Estimates for ideal, clean interfaces

Q: What does estimated r²SCAN+rVV10 give for orthorhombic Na3AgO2(110) on orthorhombic barium magnesium fluoride (010)?
A: The work of separation is 0.72 J/m².

Q: What does estimated r²SCAN+rVV10 give for hexagonal molybdenum phosphide (10-11) on CaF2-type nickel disilicide (110)?
A: The work of separation is 2.88 J/m².

Q: What does estimated r²SCAN+rVV10 give for Cmcm YBO3(100) on F-43m CdTe(110)?
A: The work of separation is 0.8 J/m².

Q: What does estimated r²SCAN+rVV10 give for hexagonal Mo2GaC(0001) on fcc copper(110)?
A: The work of separation is 4.12 J/m².

Task: estimate the estimated r²SCAN+rVV10 result for monoclinic Ta2Se3(10-1) on trigonal SrZn2P2(0001) (remark: this method failed a lab check: work of separation).
Answer: work of separation 0.45 J/m²

Q: What does estimated r²SCAN+rVV10 give for bct indium(001) on B1 holmium monosulfide (100)?
A: The work of separation is 1.08 J/m².

Q: What does estimated r²SCAN+rVV10 give for tetragonal tin(101) on CrB-type tantalum monoboride (111)?
A: The work of separation is 2.4 J/m².

Task: estimate the estimated r²SCAN+rVV10 result for Pm-3m CsAu(110) on Fd-3m MgSc2S4(110).
Answer: work of separation 0.85 J/m²

Task: estimate the estimated r²SCAN+rVV10 result for body-centered cubic niobium(110) on tetragonal TiGa3(112).
Answer: work of separation 3.65 J/m²

Q: What does estimated r²SCAN+rVV10 give for cubic Nb3Pt(100) on CsCl-type HoMg(100)?
A: The work of separation is 3.47 J/m².

Q: What does estimated r²SCAN+rVV10 give for Pm-3m YbIn(100) on Pnma Cr3C(001)?
A: The work of separation is 3.39 J/m².

Task: estimate the estimated r²SCAN+rVV10 result for R-3m RbLaSe2(10-14) on P21/c LaTaO4(001).
Answer: work of separation 0.65 J/m²

Task: estimate the estimated r²SCAN+rVV10 result for P4/mmm FePt(001) on Pnnm PtGe2(010).
Answer: work of separation 3.28 J/m²

Q: What does estimated r²SCAN+rVV10 give for tetragonal tungsten disilicide (101) on tetragonal lead chlorofluoride (001) (remark: this method failed a lab check: work of separation)?
A: The work of separation is 0.3 J/m².

Task: estimate the estimated r²SCAN+rVV10 result for fluorite-type PtIn2(110) on cubic TiRu(110).
Answer: work of separation 3.75 J/m²

Task: estimate the estimated r²SCAN+rVV10 result for orthorhombic perovskite SrNbO3(010) on rhombohedral RbTmO2(0001) (remark: this method failed a lab check: work of separation).
Answer: work of separation 0.32 J/m²